Estimated by a model fitted to DFT

With ML-HSE06 hybrid DFT, we obtain for the (Mg_{Zr}–V_{O}) defect complex in HZO [Pc, monoclinic] (ordered alloy structure) (remark: shallow levels aren't counted) a trap level Et − Ev (2-/4-) of 5.45 eV.
Calculations on the (Nb_{Hf}–Ti_{Hf}) defect complex in baddeleyite-type hafnium oxide with estimated HSE06 hybrid DFT (remark: shallow levels aren't counted) yield a trap level Et − Ev (+/0) of 3.48 eV.
With ML-HSE06 hybrid DFT, we obtain for Zn on C's site next to interstitial Li in 4H-SiC [P63mc] (remark: shallow levels aren't counted) a trap level Et − Ev (2+/+) of 0.17 eV.
With surrogate HSE06 hybrid DFT, we obtain for the (Y_{Ga}–V_{In}) defect complex in CuAu-type InGaAs2 (ordered alloy structure) (remark: shallow levels aren't counted) a trap level Et − Ev (0/-) of 0.2 eV.
Calculations on the (Ge_{Si}–W_{Si}) defect complex in zircon-type hafnium silicate with estimated HSE06 hybrid DFT (remark: shallow levels aren't counted) yield a trap level Et − Ev (+/0) of 4.16 eV.
Calculations on the (C_{i}–Mn_{i}) defect complex in 2H-molybdenum disulfide with ML-HSE06 hybrid DFT (remark: shallow levels aren't counted) yield a trap level Et − Ev (2+/+) of 0.02 eV.
Calculations on the (B_{Si}–Li_{Si}) defect complex in β-silicon nitride with estimated HSE06 hybrid DFT (remark: shallow levels aren't counted) yield a trap level Et − Ev (-/2-) of 1.72 eV.
Calculations on the (As_{Zn}–Ta_{In}) defect complex in IGZO [P2/m, monoclinic] (ordered alloy structure) with surrogate HSE06 hybrid DFT (remark: shallow levels aren't counted) yield a trap level Et − Ev (3+/+) of 2.95 eV.